Within ML-r2SCAN, HfV (C2/m) is found to have an enthalpy of formation of 0.05 eV per atom.
Within ML-r2SCAN+rVV10, AlSbO3 (P31m) is found to have an enthalpy of formation of -2.33 eV per atom.
Sr₁₄CaMg (P4/mmm) was studied in ML-r2SCAN, where its enthalpy of formation equals 0.03 eV per atom.
Within ML-r2SCAN, Rb₂PdS (Cmcm) is found to have an enthalpy of formation of -0.82 eV per atom.